Estimated by a model fitted to DFT

[ML-estimated HSE06] diamond cubic Si (space group Fd-3m), Bi on Si's site next to interstitial Fe (remark: shallow levels aren't counted): (2+/+) level relative to the valence band maximum = 0.33 eV
[ML-predicted HSE06] ordered Hf0.5Zr0.5O2 (space group Pc), silicon-selenium pair (SiZr–SeO), atomically ordered alloy (remark: shallow levels aren't counted): (6+/4+) level relative to the valence band maximum = 0.85 eV
[ML-predicted HSE06] BN (space group F-43m), F on N's site next to Sn on B's site (remark: shallow levels aren't counted): (3+/2+) level relative to the valence band maximum = 1.7 eV
[ML-predicted HSE06] monoclinic HfO2 (space group P21/c), lithium-tungsten pair (Li_i–W_Hf) (remark: shallow levels aren't counted): (+/0) level relative to the valence band maximum = 4.51 eV
[ML-estimated HSE06] GaN, gallium-fluorine pair (Ga_i–F_i) (remark: shallow levels aren't counted): (2+/0) level relative to the valence band maximum = 2.57 eV
[ML-estimated HSE06] theta-Al2O3 (space group C2/m), vacancy-rhenium pair (VAl–ReAl) (remark: shallow levels aren't counted): (−/2−) level relative to the valence band maximum = 3.61 eV
[estimated HSE06] m-ZrO2, niobium-gallium pair (NbZr–GaO) (remark: shallow levels aren't counted): (4+/2+) level relative to the valence band maximum = 2.41 eV
[surrogate HSE06] 4H-SiC (space group P63mc), chlorine-aluminum pair (ClC–AlSi) (remark: shallow levels aren't counted): (0/−) level relative to the valence band maximum = 2.94 eV
[ML-estimated HSE06] β-Ga2O3, iron-titanium pair (Fe_i–Ti_Ga) (remark: shallow levels aren't counted): (3+/2+) level relative to the valence band maximum = 1.73 eV
[surrogate HSE06] AlN, scandium-lutetium pair (ScAl–LuAl) (remark: shallow levels aren't counted): (+/0) level relative to the valence band maximum = 0.09 eV
[ML-estimated HSE06] rutile TiO2, hafnium-aluminum pair (HfTi–AlTi) (remark: shallow levels aren't counted): (+/0) level relative to the valence band maximum = 0.35 eV
[surrogate HSE06] hexagonal La2O3 (space group P-3m1), Ba on La's site next to Sr on La's site (remark: shallow levels aren't counted): (0/2−) level relative to the valence band maximum = 0.87 eV
[ML-estimated HSE06] α-quartz SiO2 (space group P3221), hafnium-cadmium pair (HfSi–CdSi) (remark: shallow levels aren't counted): (+/0) level relative to the valence band maximum = 0.23 eV
[ML-HSE06] alpha-quartz GeO2 (space group P3121), potassium-fluorine pair (KGe–FO) (remark: shallow levels aren't counted): (−/2−) level relative to the valence band maximum = 2.42 eV
[estimated HSE06] tetragonal SrTiO3 (space group I4/mcm), In on Ti's site next to Na on Sr's site (remark: shallow levels aren't counted): (−/2−) level relative to the valence band maximum = 0.52 eV
[ML-estimated HSE06] CaF2 (space group Fm-3m), oxygen-gallium pair (OF–GaCa) (remark: shallow levels aren't counted): (+/0) level relative to the valence band maximum = 3.07 eV
[ML-HSE06] GaAs, chromium-magnesium pair (Cr_i–Mg_Ga) (remark: shallow levels aren't counted): (0/−) level relative to the valence band maximum = 1.35 eV
[ML-estimated HSE06] cubic Y2O3 (space group Ia-3), Ge on Y's site next to I on O's site (remark: shallow levels aren't counted): (0/−) level relative to the valence band maximum = 4.69 eV
[surrogate HSE06] InGaZnO4 (space group P2/m), vacancy-calcium pair (VGa–CaGa), atomically ordered alloy (remark: shallow levels aren't counted): (−/3−) level relative to the valence band maximum = 2.13 eV
[ML-predicted HSE06] ZnO, rhenium-silver pair (ReZn–AgZn) (remark: shallow levels aren't counted): (+/0) level relative to the valence band maximum = 2.37 eV
[ML-HSE06] MgO (space group Fm-3m), Li on Mg's site next to N on O's site (remark: shallow levels aren't counted): (2+/0) level relative to the valence band maximum = 1.08 eV
[estimated HSE06] rutile SnO2 (space group P42/mnm), nitrogen-nitrogen pair (N_i–N_O) (remark: shallow levels aren't counted): (2+/+) level relative to the valence band maximum = 1.84 eV
[ML-estimated HSE06] 2H-MoS2 (space group P63/mmc), selenium-beryllium pair (SeS–BeMo) (remark: shallow levels aren't counted): (0/−) level relative to the valence band maximum = 0.34 eV
[ML-predicted HSE06] sinoite (Si2N2O), cobalt-rhenium pair (Co_i–Re_Si) (remark: shallow levels aren't counted): (−/2−) level relative to the valence band maximum = 5.59 eV
[ML-predicted HSE06] InP, silicon-sodium pair (SiIn–NaIn) (remark: shallow levels aren't counted): (+/0) level relative to the valence band maximum = 0.01 eV
[ML-estimated HSE06] bixbyite In2O3 (space group Ia-3), Ca on In's site next to Sc on In's site (remark: shallow levels aren't counted): (0/−) level relative to the valence band maximum = 0.89 eV
[surrogate HSE06] ceria (CeO2) (space group Fm-3m), calcium-calcium pair (CaCe–CaCe) (remark: shallow levels aren't counted): (0/−) level relative to the valence band maximum = 1 eV
[ML-HSE06] CdTe, silicon-hafnium pair (SiCd–HfCd) (remark: shallow levels aren't counted): (4+/2+) level relative to the valence band maximum = 0.7 eV
[ML-estimated HSE06] β-Si3N4 (space group P63/m), B on Si's site next to Ga on Si's site (remark: shallow levels aren't counted): (0/−) level relative to the valence band maximum = 0.88 eV